ML estimates for possibly hypothetical materials (not first-principles results)

Calculations on the MgSiAs$_2$(100) [I$\bar{4}$2d]/IrF$_3$(0001) [R$\bar{3}$c] interface with ML-r2SCAN+rVV10 (remark: this method failed a lab check) yield an ideal work of separation of 3.22 J/m².